Estimates, from a fitted model

For each compound: ML-estimated high-frequency dielectric constant; ML-estimated band gap [eV]; ML-estimated maximum zone-centre phonon frequency [meV]; ML-estimated Debye temperature θ_D [kelvins]
H5 Sb3 Se10 | 7.5, 1.58, 180, 150
Al0.87In0.13N (aluminum indium nitride) | 4.40, 4.71, 99, 788
SnAs2S6 | 7.0, 2.08, 51, 209
Sr2Mg2Fe12O22 (strontium magnesium iron oxide) | 4.83, 1.98, 94, 502
Ga0.98In0.02As (gallium indium arsenide) | 11.0, 1.38, 34, 339
ordered BaSrFe6O11 | 4.55, 2.10, 99, 425
Y4Ga2O9 (yttrium gallium oxide) | 3.52, 5.25, 91, 490
As1 Pr1 S4 | 5.9, 2.38, 54, 255
Bi0.15Y0.85VO4 (bismuth yttrium vanadium oxide) | 4.16, 3.25, 110, 431
Al3 Br9 I2 Pb1 | 3.48, 3.79, 50, 109
NiAg2Sn2Se6 | 13.8, 0.72, 30, 181
EuPd2Cl7 | 4.29, 2.02, 47, 165
Ti0.07Sn0.93O2 (titanium tin oxide) | 4.10, 3.91, 99, 557
Ni0.32Ba0.68Cr2S4 (nickel barium chromium sulfide) | 8.7, 0.99, 50, 321
Al0.3In0.7N | 5.6, 2.01, 89, 478
YBaSr4NbO9 | 3.82, 4.22, 92, 393
Lu0.23Tm0.77VO4 (lutetium thulium vanadium oxide) | 3.99, 3.66, 110, 417
Lu2 S2 Se1 (space group P-3m1, trigonal) | 6.0, 2.92, 35, 244
ErEuO3 | 4.09, 3.92, 73, 386
Al0.64In0.1235Tm0.0065Ga0.23N | 4.56, 4.18, 99, 701
GeS2Zn | 7.5, 2.13, 44, 270
rubidium strontium fluoride | 1.96, 10.25, 40, 295
SnNCl | 4.60, 2.51, 82, 260
Cu2 S1 Se3 Sn1 Zn1 (space group I-4, tetragonal) | 8.5, 1.13, 38, 257